sodium carbide (Pmma, no. 51), at 300 K by ML-r2SCAN meta-GGA → κ_L (isotopically pure) 4 W/(m K)
ordered Mg0.75Zn0.25S (P-43m, no. 215) by ML-r2SCAN+rVV10 → direction-averaged phonon thermal conductivity of the isotopically pure crystal at room temperature from the Boltzmann transport equation with r2SCAN 19 W/(m K)
O4 Ra2 Zr1 (P42/ncm, no. 138), at 300 K by ML-r2SCAN meta-GGA → κ_L (isotopically pure) 2.6 W/(m K)
Mg5 Mn14 Se32 Te1 Zr7 (P4122, no. 91), at 300 K by ML-r2SCAN meta-GGA → κ_L (isotopically pure) 2.1 W/(m K)
Al2 Ge9 Se22 Te2 (P-3, no. 147) by ML-r2SCAN meta-GGA → direction-averaged phonon thermal conductivity of the isotopically pure crystal at room temperature from the Boltzmann transport equation with r2SCAN 1.1 W/(m K)
barium selenide (Pmmn, no. 59) by ML-r2SCAN meta-GGA → direction-averaged phonon thermal conductivity of the isotopically pure crystal at room temperature from the Boltzmann transport equation with r2SCAN 5 W/(m K)
ordered Al0.6In0.4GaO3 (P42/m, no. 84), at 300 K by ML-r2SCAN meta-GGA → κ_L (isotopically pure) 10 W/(m K)
Gd2 O4 Pd1 (I-4, no. 82), at 300 K by ML-r2SCAN meta-GGA → κ_L (isotopically pure) 6 W/(m K)
Al2SF4 (P42/n), at 300 K by ML-r2SCAN meta-GGA → κ_L (isotopically pure) 8 W/(m K)
Cu1 Ga1 In1 O4 (P21/m, no. 11) by ML-r2SCAN meta-GGA → direction-averaged phonon thermal conductivity of the isotopically pure crystal at room temperature from the Boltzmann transport equation with r2SCAN 10 W/(m K)
K2 Se4 Si1 Zn1 (P2, no. 3) by ML-r2SCAN+rVV10 → direction-averaged phonon thermal conductivity of the isotopically pure crystal at room temperature from the Boltzmann transport equation with r2SCAN 0.8 W/(m K)
Fe3 In4 O18 Rh3 Sc2 (Amm2, no. 38), at 300 K by ML-r2SCAN+U → κ_L (isotopically pure) 9 W/(m K)
Ag3 Cu1 Ga2 In2 Te8 (Cmcm, no. 63) by ML-r2SCAN+rVV10 → direction-averaged phonon thermal conductivity of the isotopically pure crystal at room temperature from the Boltzmann transport equation with r2SCAN 1.4 W/(m K)
magnesium pyrovanadate (P21/c, no. 14), at 300 K by ML-r2SCAN meta-GGA → κ_L (isotopically pure) 7 W/(m K)
F1 Fr1 O7 P2 Si1 (P21, no. 4), at 300 K by ML-r2SCAN meta-GGA → κ_L (isotopically pure) 2.1 W/(m K)
Ag2 Se4 Si1 Zn1 (Pc, no. 7) by ML-r2SCAN meta-GGA → direction-averaged phonon thermal conductivity of the isotopically pure crystal at room temperature from the Boltzmann transport equation with r2SCAN 0.5 W/(m K)
Co1 Cu1 Ga2 Se4 (Pbcn, no. 60) by ML-r2SCAN+rVV10 → direction-averaged phonon thermal conductivity of the isotopically pure crystal at room temperature from the Boltzmann transport equation with r2SCAN 6 W/(m K)
CuY(PO4)2 (P-1), at 300 K by ML-r2SCAN+U → κ_L (isotopically pure) 4 W/(m K)
Ca3 H3 Ir1 N3 (P63/m, no. 176), at 300 K by ML-r2SCAN meta-GGA → κ_L (isotopically pure) 2.9 W/(m K)
Hf1 N2 Zn1 (P61, no. 169) by ML-r2SCAN meta-GGA → direction-averaged phonon thermal conductivity of the isotopically pure crystal at room temperature from the Boltzmann transport equation with r2SCAN 8 W/(m K)
Hg2 In1 Li1 Te4 (I-42m, no. 121), at 300 K by ML-r2SCAN meta-GGA → κ_L (isotopically pure) 0.8 W/(m K)
Cd1 In1 Li1 Se4 Sr1 (I-4, no. 82), at 300 K by ML-r2SCAN+rVV10 → κ_L (isotopically pure) 1.1 W/(m K)
Al2 N3 Y1 (Immm, no. 71), at 300 K by ML-r2SCAN meta-GGA → κ_L (isotopically pure) 13 W/(m K)
Ni2FePO6 (R3), at 300 K by ML-r2SCAN+U → κ_L (isotopically pure) 11 W/(m K)